Wherever a method is named below, the value is a machine-learned estimate of what it would give, not a calculation or measurement. Some random noise has been added.

For the Cr_i defect at the buried interface of Tl-covered Ge(001) (remark: an idealized interface), the segregation energy (final minus initial energy as the dopant leaves the semiconductor interior for the best interface site) at the ML-r2SCAN level of theory is about -1.30 eV.
Property: binding energy; system: the nearest-neighbour configuration of a single Sc interstitial and an extra Cr atom between lattice sites in SiGe (remark: all defects neutral); ML-HSE06 value: 1.2 eV.
Result for the Fe interstitial adjacent to interstitial Mn in rutile TiO2, ML-HSE06 level, neutral-pair binding energy: -0.1 eV.
Q: What is the ML-r2SCAN best-site segregation energy (interface minus semiconductor interior) for interstitial Pd at the boundary between Si(110) and a film of GdSi (FeB type) (remark: an idealized interface)? A: -1.9 eV.
What does ML-r2SCAN give for the segregation energy (energy change on moving the dopant from inside the semiconductor to its most stable interface site) of substitutional As on the Si site where V3Si meets SiGe(001) (remark: an idealized interface)? -1.1 eV.
Checked the ML-r2SCAN+rVV10 work of separation (relaxed, with the impurity staying on whichever surface gives the lower energy) for Os(0001) on B-type pentoxide-type Nb2O5(110) with 10.9 atoms/nm² of Si where the two meet (remark: this method failed a lab check: a work of adhesion's change between two substrates) and got about 1.4 J/m2.
In the case of the interface between Re(0001) and Mo2C(111) (ζ-Fe2N structure) containing B at 1/2 monolayer coverage (remark: this method has passed no lab check, and failed one on pairs that react), the relaxed adhesion energy (work per area to split the interface, minimized over which surface keeps the impurity) from ML-r2SCAN+rVV10 is 4.79 J/m².
Note that the ML-HSE06 pairwise binding energy for a pair of adjacent defects in silicon comprising Na on the Si sublattice and substitutional In (remark: all defects neutral) is 1.8 eV.
